Within ML-r2SCAN+rVV10 with HSE06 band edges, R-3m Bi2GeTe4(0001) on Imm2 SrSi6N8(010) is found to have a conduction offset (film less substrate) of -2.81 eV.
Within ML-r2SCAN+rVV10, K$_{5}$IF$_{4}$ (C2/m) is found to have an electron density of states mass of 0.50 m_e.
Within ML-r2SCAN+U, Sr$_{3}$In$_{2}$VO$_{8}$ (P-3m1) is found to have an estimated least direct gap slope with log volume of -0.05 eV.
Within ML-DFT-r2SCAN, Ca$_{5}$Ir$_{2}$ (R-3m) is found to have a longitudinal sound speed of 3.60 km/s.
K$_{2}$Te$_{3}$MoPbO$_{12}$ (C2/c) was studied in ML-DFT-HSE06, where its estimated least direct gap with spin-orbit coupling equals 3.92 eV.
Co$_{7}$SnBi$_{2}$ (Pmmn) was studied in ML-DFT-r2SCAN, where its spin polarisation of current equals 64 %.
RbHf4Ta5O21 (P4/mbm) was studied in ML-DFT-r2SCAN, where its hole mass (in the ab plane) equals 3.8 m_e.
BaPd4 (I4/m) was studied in ML-DFT-r2SCAN, where its resistivity times mean free path along best axis equals 20.3 ×10⁻¹⁶ Ω m².
C$_{6}$H$_{15}$Cu$_{6}$NS$_{5}$ (P-1) was studied in ML-DFT-r2SCAN, where its r2SCAN gap without the coupling equals 1.59 eV.
Within ML-DFT-r2SCAN, KZn4In2AgTe8 (P2_1) is found to have a r2SCAN gap without the coupling of 1.23 eV.
Ag$_{11}$Sn (I4$_{1}$/amd) was studied in ML-DFT-r2SCAN, where its mean interband ε2 from 800 to 2500 nm equals 47.8.
Hg2As3Cl (C2/c) was studied in ML-r2SCAN+rVV10 shifted to the HSE06 gap, where its refractive index at long wavelengths equals 3.33.
Mn2RhPb (I-4m2) was studied in ML-DFT-r2SCAN, where its least unscreened plasma energy over polarisations equals 2.49 eV.
Within ML-DFT-r2SCAN, VAl$_{5}$ (P6/mmm) is found to have an absorption of a small sphere in water (700 to 1350 nm) of 3.54 μm²/μm³.
Within ML-DFT-r2SCAN, Sc$_{3}$Y$_{5}$P$_{8}$ (R-3m) is found to have a states at Fermi level of 0.084 per eV per atom.
Pt(111) on ZrN(110) (rock salt structure) was studied in ML-r2SCAN+rVV10 (remark: this method failed a lab check), where its work of adhesion (at most twice the metal's surface energy) equals 4.18 J/m².
Within ML-r2SCAN+rVV10 shifted to the HSE06 gap, C$_{8}$H$_{7}$ClO$_{2}$ (P2$_{1}$) is found to have a Abbe number of 20.8.
PbBiO2Cl (Cmcm) was studied in ML-DFT-r2SCAN, where its net magnetic moment equals 0.000 μB/atom.
Hg$_{2}$CrSnO$_{6}$ (P2$_{1}$/c) was studied in ML-r2SCAN+U, where its largest atomic moment equals 1.79 μB.
Within ML-r2SCAN+rVV10, In$_{3}$SCl$_{7}$ (I-42m) is found to have a vibrational free energy (50 K) of 30.5 meV/atom.
InAs0.625P0.375/In0.9375Ga0.0625As0.1875P0.8125 on GaAs(001) was studied in ML-HSE06+SOC, where its estimated second layer's gap equals 1.23 eV.
amorphous Ta$_{20.6}$Bi$_{11.1}$O$_{68.3}$ was studied in ML-r2SCAN with HSE06's shift (remark: a learned potential made the glass; this method failed a lab check), where its refractive index at 633 nm equals 2.223.
Within ML-r2SCAN and r2SCAN+rVV10, CsRaCl3 (P63/mmc) is found to have a reflectance below the gap of 0.0570.
Within ML-DFT-r2SCAN, RuIrB (F-43m) is found to have a plasmonic quality −ε1/ε2 at 633 nm of 0.75.